Properties predicted by machine learning for possibly hypothetical materials:

amorphous Zn70Ge21Al9 oxide was studied in ML-r²SCAN (remark: a learned potential made the glass), where its static relative permittivity εr equals 11.

Within ML-r2SCAN+rVV10, Ba8Sb4H2O (I4/mmm) is found to have a hole effective mass of 0.4 m0.

Within ML-HSE06, Mg on Si's site in SiSe2 (P21/c) (remark: further charges may be stable) is found to have a (+1/0) defect level above the top of the valence band of 0.4 eV.

Within ML-r²SCAN, Cu6Y (Pmc21) is found to have an estimated band-gap energy of 0.0 eV.

A dilute Ga solute in In (I4/mmm) was studied in ML-r²SCAN, where its ΔH_sol (elemental solute reference) equals 0.4 eV.

Within ML-HSE06, As4S3Se3 (R3m) is found to have an estimated band-gap energy of 1.0 eV.

Within ML-HSE06 with spin–orbit coupling, the In0.125Ga0.875N–AlN heterointerface, pseudomorphic on GaN(0001) (remark: this method failed a lab check) is found to have a conduction band offset of the second layer with respect to the first layer of 1.7 eV.

Ca4Cu5Ge3 (Cm) was studied in ML-r²SCAN, where its plasma frequency equals 2.6 eV.

Mg3La on SiGe(001) was studied in ML-r2SCAN with HSE06 band edges (remark: this method failed a lab check), where its electron barrier height equals 0.4 eV.

A single Al ↔ Ga site swap in Fe5Ga2Al (I4/mmm) (charge: 0) was studied in ML-r²SCAN, where its formation energy of a close antisite pair equals -0.1 eV.

Within ML-r2SCAN+rVV10, monolayer WSSe (S side down) in contact with Ti2CCl2 is found to have a Wad (unrelaxed) of 0.3 J/m2.

Cu3NiO4 (P-1) was studied in ML-r2SCAN+U, where its hole effective mass equals 2.1 m0.